Ga₂GeLi₂O₈Ti (P2₁2₁2₁), point defect Nᵢ
functional: an ML model of the study of a defect (r²SCAN, against HSE06's band edges, with one trapped carrier's self-interaction removed)
remark: further charges may be stable
formation energy of the defect with the Fermi level at mid-gap, under growth conditions that favour it: 5.11 eV

CuNa₂P (Pnma), point defect La_Cu, defect formation energy minimized over growth conditions
functional: ML-r²SCAN+rVV10 with HSE06 band edges
remark: further charges may be stable
defect formation energy at mid-gap: 3.47 eV

Be₂S₃Zn (Cc), point defect Al_Zn, defect formation energy minimized over growth conditions
functional: ML-r²SCAN with HSE06 band edges
remark: further charges may be stable
defect formation energy at mid-gap: -0.13 eV

MgPO3F (P21/c), F on O's site, in the growth that favours it most
functional: ML-r²SCAN+rVV10 with HSE06 band edges
remark: further charges may be stable
defect formation energy at mid-gap: 1.23 eV

AsCo₂Hf₂Sb (I4̄2d), point defect Fe_Co
functional: an ML model of the study of a defect (r²SCAN, against HSE06's band edges)
remark: further charges may be stable
formation energy of the defect with the Fermi level at mid-gap, under growth conditions that favour it: 0.66 eV

Sr3CaO4 (Cmmm), Tb on Ca's site, in the growth that favours it most
functional: ML-r²SCAN with HSE06 band edges
remark: further charges may be stable
defect formation energy at mid-gap: -1.77 eV

CuLaOSe (P4/nmm), point defect v_La, defect formation energy minimized over growth conditions
functional: ML-r²SCAN with HSE06 band edges
remark: further charges may be stable
defect formation energy at mid-gap: 0.21 eV

Cd₃Te₄Zn (P4̄3m), point defect Znᵢ, defect formation energy minimized over growth conditions
functional: ML-r²SCAN+rVV10 with HSE06 band edges
remark: further charges may be stable
defect formation energy at mid-gap: 1.38 eV

As₄BeCdSi₂ (I4̄), point defect Ag_Cd
functional: an ML model of the study of a defect (r²SCAN, against HSE06's band edges)
remark: further charges may be stable
formation energy of the defect with the Fermi level at mid-gap, under growth conditions that favour it: 0.08 eV

GaAl3N4 (P-43m), Si on Al's site, in the growth that favours it most
functional: ML-r²SCAN with HSE06 band edges
remark: further charges may be stable
defect formation energy at mid-gap: -0.53 eV

Li3Ho3CdHgTe8 (P-4m2), Cd on Hg's site, in the growth that favours it most
functional: ML-r²SCAN+rVV10 with HSE06 band edges
remark: further charges may be stable
defect formation energy at mid-gap: -0.08 eV

O₈TiZr₃ (P4̄3m), point defect Br_O, defect formation energy minimized over growth conditions
functional: ML-r²SCAN with HSE06 band edges
remark: further charges may be stable
defect formation energy at mid-gap: 1.78 eV

Mg2Si2AsP3 (C2), Al on P's site, in the growth that favours it most
functional: ML-r²SCAN with HSE06 band edges
remark: further charges may be stable
defect formation energy at mid-gap: 3.19 eV

BaO₆Pa₂ (P3̄1m), point defect Sm_Pa, defect formation energy minimized over growth conditions
functional: ML-r²SCAN with HSE06 band edges
remark: further charges may be stable
defect formation energy at mid-gap: 0.58 eV

Se₂Si (Ibam), point defect N_Se
functional: an ML model of the study of a defect (r²SCAN+rVV10, against HSE06's band edges, with one trapped carrier's self-interaction removed)
remark: further charges may be stable
formation energy of the defect with the Fermi level at mid-gap, under growth conditions that favour it: 2.34 eV

O₆SrTa₂ (P4₂/mnm), point defect Taᵢ, defect formation energy minimized over growth conditions
functional: ML-r²SCAN with HSE06 band edges
remark: further charges may be stable
defect formation energy at mid-gap: -2.72 eV

Al₂Ca₂O₅ (Ima2), point defect N_O
functional: an ML model of the study of a defect (r²SCAN+rVV10, against HSE06's band edges)
remark: further charges may be stable
formation energy of the defect with the Fermi level at mid-gap, under growth conditions that favour it: 1.47 eV

CdIn₄P₄S (R3m), point defect v_S, defect formation energy minimized over growth conditions
functional: ML-r²SCAN with HSE06 band edges
remark: further charges may be stable
defect formation energy at mid-gap: 1.20 eV

MgAl4S7 (F-43m), Al on S's site, in the growth that favours it most
functional: ML-r²SCAN with HSE06 band edges
remark: further charges may be stable
defect formation energy at mid-gap: 2.17 eV

In₂Te₅ (Cc), point defect Hᵢ
functional: an ML model of the study of a defect (r²SCAN+rVV10, against HSE06's band edges)
remark: further charges may be stable
formation energy of the defect with the Fermi level at mid-gap, under growth conditions that favour it: 1.36 eV

Fe₂Ge₃O₁₂Sr₃ (Ia3̄d), point defect Agᵢ
functional: an ML model of the study of a defect (r²SCAN, against HSE06's band edges)
remark: further charges may be stable
formation energy of the defect with the Fermi level at mid-gap, under growth conditions that favour it: 3.85 eV

RbSn3As3 (Pm), Cu on Sn's site, in the growth that favours it most
functional: ML-r²SCAN with HSE06 band edges
remark: further charges may be stable
defect formation energy at mid-gap: 1.20 eV

CuF₆GaTl (C2), point defect Ga_Tl, defect formation energy minimized over growth conditions
functional: ML-r²SCAN with HSE06 band edges
remark: further charges may be stable
defect formation energy at mid-gap: 1.97 eV

Ba₂SSe (R3̄m), point defect Dy_Ba, defect formation energy minimized over growth conditions
functional: ML-r²SCAN+rVV10 with HSE06 band edges
remark: further charges may be stable
defect formation energy at mid-gap: -0.70 eV